Estimates, from a fitted model

For each compound: ML-estimated melting point [K]; ML-estimated Debye temperature [K]; ML-estimated thermal conductivity [W/(m K)]; ML-estimated enthalpy of formation [eV/atom]
manganese nickel phosphide (MnNiP) is 1388, 410, 6.9, -0.60
NaH3Cl4 is 300, 220, 1.48, -1.1
RbPd2 intermetallic is 1214, 190, 27.5, -0.10
Tm26Cd9Ru8 intermetallic (P4/mbm) is 1306, 210, 5.6, -0.43
LaCN2F is 1485, 380, 2.73, -1.8
potassium chromium bromide (K3Cr2Br9) is 875, 150, 0.62, -1.5
Ta26Rh8In9 intermetallic is 1962, 260, 11.6, -0.23
molybdenum nickel telluride (Mo4Ni3Te16) (C2/m) is 1107, 170, 7.8, -0.21
HoV2 intermetallic is 1502, 200, 8.7, 0.01
Al13La is 1117, 440, 43.8, -0.16
cesium magnesium fluoride (Cs2MgF4) is 978, 240, 1.11, -3.4
thallium iron chloride (TlFeCl3) (Cmcm) is 767, 180, 0.73, -1.2
Eu26La9Ru8 intermetallic is 968, 130, 1.06, -0.18
YCa3 intermetallic is 1038, 220, 30.1, 0.01
potassium neodymium fluoride (K3NdF6) is 1278, 280, 1.78, -3.5
potassium bromide (KBr3) is 464, 120, 0.57, -1.1
Nb9Cu intermetallic is 1965, 300, 31.9, -0.01
Cs3SbS3 is 923, 130, 0.55, -1.2
Ce2Al17 intermetallic is 1332, 410, 26.9, -0.26
rubidium cobalt bromide (RbCo4Br9) is 767, 140, 1.02, -0.9
SI4 is 387, 100, 0.85, 0.08
potassium silver lead bromide (K3Ag3PbBr8) is 678, 140, 0.246, -1.1
RbB6NO12 is 790, 420, 2.53, -2.2
NF5 is 108, 170, 1.50, -0.68